Surrogate-model predictions for possibly hypothetical materials (not first-principles results):

cubic PbZrO3 in Pm-3m
functional: ML-r2SCAN
shear modulus: 86 GPa